A fitted model's guesses for known or invented materials:

We ran ML-r2SCAN on BaMnO₂Br (No. 63) and found that its conduction-band density-of-states effective mass is 5 m_e.
When Sc₂CoPdC (No. 123) is calculated with ML-r2SCAN, the N(EF) is 0.47 per eV per atom.